A fitted model's guesses for possibly hypothetical materials.

* B2GeO7Ru (P-31m): ML-r²SCAN+U electron effective mass m* 6 m_e
* Cl3I4Nb3Po (P21/c): ML-r²SCAN+rVV10 electron effective mass m* 4 m_e